Estimated by a model fitted to DFT

Pm-3m HfRu(100) on Pm-3m SmRh(110) was studied in ML-predicted r2SCAN+rVV10, where its work of separation W_sep equals 3.76 J m-2.
the MgB2 (0001) (P6/mmm)/Gd2BiO2 (101) (I4/mmm) interface was studied in ML-predicted r2SCAN+rVV10, where its work of separation W_sep equals 2.12 J m-2.
R-3m KNdTe2(10-14) on Ibam Ba2ZnAs2(010) was studied in ML-predicted r2SCAN+rVV10, where its work of separation W_sep equals 0.64 J m-2.
Fm-3m CaSe(100) on Fdd2 Ba3P4(110) was studied in ML-predicted r2SCAN+rVV10, where its work of separation W_sep equals 0.52 J m-2.
the TaAs (001) (I41md)/CaAg (010) (Cmcm) interface was studied in ML-predicted r2SCAN+rVV10, where its work of separation W_sep equals 2.03 J m-2.
Im-3m Cr(110) on Pm-3m MgPd(110) was studied in ML-predicted r2SCAN+rVV10, where its work of separation W_sep equals 3.03 J m-2.
Within ML-predicted r2SCAN+rVV10, the Sr (0001) (P63/mmc)/LaSeF (0001) (P63/mmc) interface (remark: this method failed a lab check: work of separation) is found to have a work of separation W_sep of 1.18 J m-2.
the TiN (100) (Fm-3m)/SrCeN2 (10-14) (R-3m) interface was studied in ML-predicted r2SCAN+rVV10 (remark: this method failed a lab check: work of separation), where its work of separation W_sep equals 1.19 J m-2.